Surrogate-model predictions

Compound; Symmetry; System; Theory; Remark; Result
InGaZnO4; P2/m; defect pair of a substitutional Re impurity at the Ga site and a substitutional Mg impurity at the Ga site, alloy with ordered site occupancy; ML-DFT-HSE06; shallow levels aren't counted; (1+/2+) thermodynamic transition level above the valence band edge 2.13 eV
diamond-cubic Ge; Fd-3m; defect pair of interstitial N and a substitutional Au impurity; ML-DFT-HSE06; -; binding energy (> 0 is attractive) for (Au_{Ge}–N_{i})′ from Au_{Ge}′ + N_{i}^{×} 1.12 eV
wurtzite GaN; P6_3mc; defect pair of interstitial Ni and a substitutional Sr impurity at the Ga site; estimated DFT-HSE06; -; binding energy (> 0 is attractive) for (Sr_{Ga}–Ni_{i})′ from Sr_{Ga}′ + Ni_{i}^{×} 0.32 eV
ZnTe; F-43m; defect pair of a substitutional Re impurity at the Zn site and a substitutional Al impurity at the Zn site; ML-DFT-HSE06; shallow levels aren't counted; (0/1+) thermodynamic transition level above the valence band edge 1.48 eV
β-Si3N4; P63/m; Al on Si's site next to Zr on Si's site; ML-predicted DFT-HSE06; shallow levels aren't counted; (2-/1-) thermodynamic transition level above the valence band edge 5.03 eV
2H-AlN; -; defect pair of a substitutional As impurity at the N site and antisite Al on the N sublattice; ML-DFT-HSE06; shallow levels aren't counted; (1-/0) thermodynamic transition level above the valence band edge 4.35 eV
hexagonal GeO2; -; defect pair of a Ge-site vacancy and a substitutional Nb impurity at the Ge site; estimated DFT-HSE06; -; binding energy (> 0 is attractive) for neutral defects 3.95 eV
ZB GaAs; -; defect pair of a substitutional W impurity at the Ga site and a substitutional Al impurity at the Ga site; surrogate DFT-HSE06; shallow levels aren't counted; (1+/2+) thermodynamic transition level above the valence band edge 0.39 eV
diamond cubic Si; Fd-3m; C on Si's site next to interstitial Mn; surrogate DFT-HSE06; -; binding energy (> 0 is attractive) for neutral defects 0.19 eV
SnO; P4/nmm; migration of the W interstitial, tetragonal, +6 charge state; ML-estimated DFT-r2SCAN; -; migration barrier 1.56 eV
C; Fd-3m; Te on C's site next to a vacancy of C; estimated DFT-HSE06; shallow levels aren't counted; (1-/0) thermodynamic transition level above the valence band edge 3.17 eV
Sc2O3; Ia-3; migration of the Ta interstitial, bixbyite, +5 charge state; ML-estimated DFT-r2SCAN; -; migration barrier 2.57 eV
β-Ga2O3; -; defect pair of a substitutional Mo impurity at the Ga site and a substitutional Ca impurity at the Ga site; surrogate DFT-HSE06; shallow levels aren't counted; (1+/2+) thermodynamic transition level above the valence band edge 1.76 eV
wurtzite ZnO; -; defect pair of a substitutional In impurity at the Zn site and a substitutional Cl impurity at the O site; estimated DFT-HSE06; -; binding energy (> 0 is attractive) for Fermi energy at the valence band edge -0.79 eV
ceria (CeO2); Fm-3m; Sn on Ce's site next to interstitial Ni; ML-DFT-HSE06; -; binding energy (> 0 is attractive) for (Sn_{Ce}–Ni_{i})^{••} from Sn_{Ce}^{×} + Ni_{i}^{••} 0.64 eV
HfZrO4; Pc; defect pair of interstitial Na and a substitutional C impurity at the Hf site, alloy with ordered site occupancy; ML-DFT-HSE06; -; binding energy (> 0 is attractive) for (C_{Hf}–Na_{i})′′′ from C_{Hf}′′′′ + Na_{i}^{•} 2.12 eV